Estimates from a network trained on simulations (not first-principles results).

| formula | symmetry | theory | remark | result |
|---|---|---|---|---|
| rhombohedral Al3PbTe4 | R3m, No. 160 | ML-r2SCAN+rVV10 | - | isotopically pure average lattice thermal conductivity at 300 K (r2SCAN, BTE) 3.8 W/m-K |
| BaIn2Te4 | P4/nbm | ML-r2SCAN+rVV10 | without LO-TO splitting | highest Γ-point phonon frequency 194 cm-1 |
| Ba0.5Pb0.5Hf0.5Ti0.5O3/KTaO3 on SrZr0.5Hf0.5O3(001) | - | an ML model of a dielectric-dependent hybrid + spin-orbit coupling | this method failed a lab check | CBO (second layer − the first layer) -0.48 eV |
| amorphous Cr72Y28 oxide | - | ML-r2SCAN+rVV10 | a learned potential made the glass | energy of formation from the elements -2.56 eV per atom |
| InP/In0.375Al0.625As0.5625Sb0.4375 heterojunction on InP(001) | - | ML-HSE06 + spin-orbit coupling | this method failed a lab check | VBO (first layer − the second layer) -0.68 eV |
| monoclinic Y6SbAs3P2 | C2/m, No. 12 | ML-r2SCAN+rVV10 | - | predicted band gap 0.00 eV |
| hexagonal Sc7Se3S5 (10-11) surface | P63mc, No. 186 | ML-r2SCAN+D4 | - | workfunction 3.42 eV |
| orthorhombic Al2NiW6 | Amm2, No. 38 | ML-r²SCAN | - | plasma frequency ωp 3.02 eV |